Estimates, from a fitted model

Columns: ML-estimated Debye temperature [kelvins]; ML-estimated temperature of fusion [K]; ML-estimated formation enthalpy [eV per atom]; ML-estimated bulk modulus K [GPa]
Nd3Mn2Si2Ge6Pt6 | 255, 1464, -0.8, 142
Ho0.8Y0.2 | 188, 1567, -0.08, 40.2
Pt2In (No. 227) | 228, 1535, -0.47, 191
S0.5Hf4.5Ga0.53Sn3 (No. 193) | 266, 1964, -0.68, 122
HoMgPt | 210, 1646, -0.9, 90
CuAl2Ge3 | 319, 751, -0.08, 81
Au3PTe4 | 139, 761, -0.02, 43.5
Na2Cr3N3 | 499, 1626, -0.59, 109
NiCoN4 | 537, 1121, 0.22, 143
Sn2Bi | 142, 475, -0.06, 46.2
VNdSb3 | 217, 1383, -0.65, 82
Pd4Sn4La3 | 227, 1550, -0.9, 86
Ni5SbSn2 (No. 140) | 295, 1297, -0.29, 136
Ru3Ga7 (No. 229) | 387, 1397, -0.38, 150
V3Ir0.72Co0.28 | 470, 2063, -0.39, 232
Ba0.92Ni4Sb5.23Sn6.77 | 264, 1073, -0.32, 84
Dy2Se3 (No. 206) | 221, 1932, -2.1, 65
P21/c BaLiBSe3 | 206, 1083, -1.3, 31.0
Ti3Pt7 | 319, 2027, -0.8, 230
BaAu4Cd2 | 156, 1145, -0.44, 75
Ga2CeC (No. 166) | 317, 1528, -0.53, 102
Ga2Ir2Sr | 231, 1562, -0.58, 117
PtTc4MnSr3O20 | 295, 1133, -2.0, 54
CaTa1.54Nb2.46O11 | 424, 1858, -3.1, 152
Nb0.74V0.26 | 283, 2190, -0.02, 162
CrNbGe | 428, 1881, -0.34, 175
Ru4Cu3KO12 | 510, 1444, -1.1, 218
Zn0.22Ni0.666Se0.074Pt1.04 | 279, 1500, -0.20, 218
NaPPt2 (No. 225) | 203, 1196, -0.51, 100
NbAs0.61S1.39 | 372, 1617, -1.0, 122
Mo6Ni6N | 476, 1704, -0.14, 305
RuO3 | 437, 1042, -0.8, 87